Approximate values: calculated results with some random noise added.

Modelling the junction between GaSb₀.₅As₀.₅ and AlSb₀.₆₈₇₅As₀.₃₁₂₅, (001) orientation, at the in-plane lattice constant of In₀.₆₂₅Ga₀.₃₇₅As with approximate HSE06 + SOC, one finds that the hole barrier from the first layer into the second is 0.3 eV.
According to approximate HSE06 + SOC, the hole barrier from the first layer into the second for the junction between Al₀.₇₅In₀.₂₅As and In₀.₈₁₂₅Al₀.₁₈₇₅As₀.₇₅P₀.₂₅, (001) orientation, at the in-plane lattice constant of InP equals -0.29 eV.
For the hole barrier from the first layer into the second of Si/Si0.3125Ge0.6875 on Si0.4375Ge0.5625(001), approximate HSE06 + SOC yields about -0.39 eV.
The approximate HSE06 + SOC functional places the hole barrier from the first layer into the second for the junction between In₀.₁₈₇₅Ga₀.₈₁₂₅As₀.₉₃₇₅P₀.₀₆₂₅ and In₀.₁₂₅Al₀.₃₇₅Ga₀.₅As, (001) orientation, at the in-plane lattice constant of GaAs at about 0.05 eV.
Approximate HSE06 + SOC hole barrier from the first layer into the second for the junction between Mg₀.₄₃₇₅Cd₀.₅₆₂₅Se and MgSe, (001) orientation, at the in-plane lattice constant of MgSe: about 0.38 eV.
For In0.0625Ga0.9375Sb/AlSb on InAs0.6875Sb0.3125(110), approximate HSE06 + SOC gives the hole barrier from the first layer into the second as about 0.4 eV.
Entry for the junction between AlP₀.₉₃₇₅As₀.₀₆₂₅ and GaP, (110) orientation, at the in-plane lattice constant of Al₀.₈₁₂₅Ga₀.₁₈₇₅P: approximate HSE06 + SOC hole barrier from the first layer into the second = -0.55 eV.
The approximate HSE06 + SOC hole barrier from the first layer into the second for the junction between MgTe₀.₃₇₅Se₀.₆₂₅ and AlSb, (110) orientation, at the in-plane lattice constant of InAs is about -1.8 eV.
For a system consisting of GaAs/Al0.1875Ga0.8125As on Al0.1875Ga0.8125As(110), the approximate HSE06 + SOC hole barrier from the first layer into the second is 0.05 eV.
Evaluating the hole barrier from the first layer into the second for the junction between ZnTe₀.₁₈₇₅Se₀.₈₁₂₅ and Mg₀.₄₃₇₅Zn₀.₅₆₂₅Se, (110) orientation, at the in-plane lattice constant of GaAs with approximate HSE06 + SOC gives about 0.61 eV.
The short answer is that the approximate HSE06 + SOC hole barrier from the first layer into the second for Hg0.25Zn0.75S0.9375Te0.0625/AlAs0.8125Sb0.1875 on GaAs(110) is about -1.0 eV.
